| Formula | Symmetry | Method | Phonon-limited resistivity at 300 K [μΩ cm] |
|---|---|---|---|
| Nb2Si2PC6 | Cm | ML-PBEsol with spin–orbit coupling | 32.5 |
| Dy₂Fe₂Te | Cmmm, No. 65 | ML-r2SCAN | 58 |
| FeCo4In3 | R-3m | ML-PBEsol | 22.2 |
| NbB₁₂ | Fm3̄m, No. 225 | ML-PBEsol with spin–orbit coupling | 20.3 |
| Nd₄PdGa₁₂ | P3̄, No. 147 | ML-r2SCAN | 45.7 |
| Ti₄C₂Bi₂O | P3̄m1, No. 164 | ML-r2SCAN | 30.0 |
| Ca3Ga | Pm-3m | ML-r2SCAN | 43.1 |
| Ca₂Y₆N₇ | R3̄m, No. 166 | ML-PBEsol | 41.6 |
| NbGe₆ | I4/mmm, No. 139 | ML-PBEsol | 30.4 |
| Sc6InBi2B4S4 | Pm | ML-PBEsol with spin–orbit coupling | 31.0 |
| V₅Tc₂ | R3̄m, No. 166 | ML-PBEsol | 9.4 |
| TbNi₂CP | P2₁/c, No. 14 | ML-r2SCAN | 34.6 |
| Co9Pd2 | I41/a | ML-PBEsol | 3.99 |
| Y₃MgNi₂ | P4/mmm, No. 123 | ML-r2SCAN | 24.7 |
| Zr₂Zn₃Al | P3̄c1, No. 165 | ML-r2SCAN | 42.7 |
| BaPr₃Mg₂Au₃ | I4̄3m, No. 217 | ML-r2SCAN | 137 |
| ScIr₂Ga₄ | R3̄m, No. 166 | ML-r2SCAN | 28.5 |
| Zn₄PdIn₆ | P6̄m2, No. 187 | ML-r2SCAN | 17.8 |
| USnO | P4/nmm, No. 129 | ML-r2SCAN | 51 |
| SiB | P6₃/mmc, No. 194 | ML-r2SCAN | 7.2 |
| ZrScNi₂Si₂ | P3̄m1, No. 164 | ML-r2SCAN | 24.1 |
| La₂CoCuGe₄ | Amm2, No. 38 | ML-r2SCAN | 52 |
| Ta2CuB2 | P4/mbm | ML-PBEsol | 21.6 |
| Fr₉Cs₃Mo₄ | R3̄, No. 148 | ML-r2SCAN | 69 |